# Learned estimates of DFT results for possibly hypothetical materials

Q: What does ML-r2SCAN meta-GGA give for MgAu4Zn2Ga2 (C2/m)?
A: The unscreened plasma energy of free electrons is 6.95 eV.

Q: What does ML-r2SCAN meta-GGA give for ZrNbSb (#62)?
A: The unscreened plasma energy of free electrons is 2.99 eV.

Task: estimate the ML-r2SCAN meta-GGA result for Zr2Ni9Al (#123).
Answer: unscreened plasma energy of free electrons 2.47 eV

Task: estimate the ML-r2SCAN meta-GGA result for Pt6Zn5Si (Immm).
Answer: unscreened plasma energy of free electrons 6.56 eV

Task: estimate the ML-r2SCAN meta-GGA result for Ba3SrMg4Ag4 (Fm-3m).
Answer: unscreened plasma energy of free electrons 3.36 eV

Q: What does ML-r²SCAN+rVV10 give for Sr5PbI4 (#87)?
A: The unscreened plasma energy of free electrons is 2.70 eV.

Task: estimate the ML-r2SCAN meta-GGA result for TiGa6Co2SnBi6 (#12).
Answer: unscreened plasma energy of free electrons 2.97 eV

Q: What does ML-r2SCAN meta-GGA give for ScAlFe6SiIr26 (#215)?
A: The unscreened plasma energy of free electrons is 3.16 eV.

Task: estimate the ML-r2SCAN meta-GGA result for La2AgGa (#38).
Answer: unscreened plasma energy of free electrons 2.48 eV

Q: What does ML-r2SCAN meta-GGA give for Sc20Zn3Cu2Ni5 (#164)?
A: The unscreened plasma energy of free electrons is 1.46 eV.

Q: What does ML-r2SCAN meta-GGA give for YbSc (#221)?
A: The unscreened plasma energy of free electrons is 2.69 eV.

Q: What does ML-r2SCAN meta-GGA give for ordered Nb8InSb0.5As0.5 (#89)?
A: The unscreened plasma energy of free electrons is 2.88 eV.